Surrogate-model predictions

Within ML-r2SCAN+rVV10, P-3m1 SrMg2As2(0001) with a P-421c Pd4S(100) overlayer (remark: this method failed a lab check: work of separation) is found to have a work of separation of 2.12 J/m².

Pnma Co2Si(100) with a P-6m2 WC(10-11) overlayer was studied in ML-r2SCAN+rVV10, where its work of separation equals 5.57 J/m².

Within ML-r2SCAN+rVV10, Cmcm Sr2Ta2O7(010) on Cmcm DyCl3(001) is found to have a work of separation of 0.26 J/m².

CoAl(110) deposited on HfGeO4(001) was studied in ML-r2SCAN+rVV10 (remark: this method failed a lab check: a work of adhesion's change between two substrates), where its work of separation equals 1.56 J/m².

Within ML-r2SCAN+rVV10, Pnma PtSi(101) with a Fm-3m Ir(110) overlayer is found to have a work of separation of 4.03 J/m².

Within ML-r2SCAN+rVV10, Fm-3m Rh(111) with a P6322 Ni3N(11-21) overlayer is found to have a work of separation of 4.32 J/m².

Within ML-r2SCAN+rVV10, Pm-3m Fe4N(111) on P63/mmc NbSe2(0001) is found to have a work of separation of 2.16 J/m².

Within ML-r2SCAN+rVV10, Pnma YCuS2(100) with a Pbam Ru5Si3(100) overlayer (remark: this method failed a lab check: work of separation) is found to have a work of separation of 1.83 J/m².

Within ML-r2SCAN+rVV10, F-43m ZnTe(100) with a P-4m2 InGaSb2(001) [zincblende (100)] overlayer is found to have a work of separation of 0.87 J/m².

Within ML-r2SCAN+rVV10, Cmcm MgTi2O5(001) on Fd-3m Ge(100) is found to have a work of separation of 0.76 J/m².

Pm-3m YPt3(111) on Pm-3m ThRh3(111) was studied in ML-r2SCAN+rVV10, where its work of separation equals 4.04 J/m².

P63mc BeO(11-20) on P-3m1 CaMg2Sb2(10-11) was studied in ML-r2SCAN+rVV10, where its work of separation equals 0.38 J/m².